# Estimates from a network trained on simulations for real and hypothetical materials

ML-r2SCAN meta-GGA run on amorphous Ta61Ni21P10Ge8 (remark: a learned potential made the glass) finished: E_form = -0.22 eV/atom
ML-DFT (PBEsol) run on Mg4PdSn2 [Cmmm] finished: intrinsic resistivity at 300 K = 18.1 μΩ-cm
ML-r2SCAN meta-GGA run on La4Ti3O12 [P31c], at 300 K finished: isotopically pure lattice thermal conductivity = 1.97 W/m-K
ML-r²SCAN+U run on FeZrSbO6 [P42nm], (110)-oriented surface finished: ionization potential = 7.39 eV
ML-r²SCAN with HSE06 band edges run on Si(001) contacted by EuSi2, with interfacial P (remark: this method failed a lab check) finished: electron barrier height = 0.44 eV
ML-r2SCAN meta-GGA run on Sr2GeGa6 [Fm-3m] finished: enthalpy of formation = -0.39 eV/atom
ML-r²SCAN+rVV10 run on Fm-3m NaBr(100) on I4/mmm SnF4(001) (remark: this method failed a lab check) finished: work of separation = 0.16 J m-2
ML-r²SCAN+U run on La3AcTi4O14 [Pmmm], neutral missing La atom (v_{La}), at the La-rich extreme finished: formation energy = 12.77 eV